Estimates, from a fitted model

# ML-estimated band gap [electron volts]; ML-estimated average atomic volume [Å³/atom]; ML-estimated optical dielectric constant
V2SrK2O7 [P-1] | 3.19, 16.46, 3.10
Rb2SiHgO4 | 3.49, 17.25, 2.96
Eu0.1Gd0.9V2BiO8 | 2.71, 14.01, 4.76
Ga3Tl3Ge7S20 | 2.73, 24.3, 5.6
ZnTe0.9972I0.0028 | 2.29, 28.2, 7.3
Mo2BiErS9 | 1.24, 23.2, 8.6
InHg2AgSe4 | 0.43, 27.8, 9.2
Ho2Ge2Se7 | 1.58, 25.9, 7.2
BaNaInSe3 | 2.56, 29.6, 5.2
ReNd3O8 | 1.91, 13.53, 4.79
Nd1.97Ho0.03Mn2S2O3 | 1.70, 16.25, 5.8
FeN2Sn | 0.85, 12.68, 9.3
KSiInS4 | 3.39, 25.9, 4.28
Ru3IO4 | 0.68, 13.77, 10.7
SeSiRu2 | 0.70, 15.01, 17.6
Tb0.01Sm1.99CuO4 | 1.67, 13.05, 6.1
KY3SiS7 | 3.02, 21.6, 5.6
KCuBr3 | 1.83, 28.3, 3.75
I0.9Br0.1 [Cmce] | 1.23, 42.6, 7.0
AgNbK2Se4 | 2.15, 30.4, 4.90
Lu0.58Er0.42VO4 | 3.65, 13.02, 4.00
K2Mo0.87W0.13O8 | 3.03, 15.57, 2.85
Cs0.01K2.99NaSn3Se8 [P4/nbm] | 2.19, 30.7, 5.1
Ge2NaP3 | 1.76, 22.2, 8.7
K4Nb5.15As0.85O17 | 3.35, 14.71, 3.87
BeSiP2 | 2.02, 16.54, 8.5
Ga1.46Sb0.54Te0.15 | 0.62, 24.1, 16.2
Ho0.85Tm0.15MnO3 | 1.32, 11.64, 5.2
Sr3Bi0.86Y0.2I0.97O0.05 | 0.61, 38.4, 7.7
MnBi2H8 | 2.05, 13.95, 6.5
SnO1.8Se0.2 | 2.71, 13.37, 4.29
V2Hf3Ca3F28 | 4.53, 14.06, 2.14